AgInGeSe4 [No. 82]
functional: ML-r2SCAN+rVV10
Tr(κL)/3 of the isotopically pure material at 300 K (BTE, r2SCAN functional): 1.93 W/m·K

W5Si3-type Cr5Si3, (Cr_Si + Si_Cr) defect complex, charge: 0
functional: ML-r²SCAN
formation energy of a close antisite pair: 1.79 eV